Machine-learning estimates, not calculations

[ML-HSE06] monoclinic ZrO2, S_O-Ti_Zr complex (remark: shallow levels aren't counted): -1/-2 thermodynamic level (from VBM) = 5.08 eV
[ML-predicted HSE06] monoclinic HfO2 in P21/c, complex of a P_O substitution and Sc substituting for Hf (remark: shallow levels aren't counted): +6/+4 charge-state transition energy above the VBM = 1.37 eV